Surrogate-model predictions

formula  functional  remark  work of separation [J/m²]
cubic TiN (100) covered by rhombohedral Bi (01-12)  ML-r2SCAN+rVV10  -  0.83
CuPd (110)/molybdenum disilicide-structured MoSi2 (110) interface  ML-r2SCAN+rVV10  this method has passed no lab check, and failed one on pairs that react  3.83